Values estimated by a neural network (not simulated directly)

ML-r2SCAN+rVV10 run on monolayer Bi2Te3 on Ni(111) finished: unrelaxed work of separation = 1.48 J/m²
ML-r2SCAN+rVV10 run on BaLa2CuS4 (Cmcm) finished: formation energy = -2.11 eV/atom
ML-r2SCAN+rVV10 run on HfMg4Sb2N2 (#71) finished: shear modulus = 39.6 GPa
ML-r2SCAN run on magnesium scandium cadmium selenide (MgSc4Cd3Se10) (#62) finished: electronic permittivity by r2SCAN = 7.43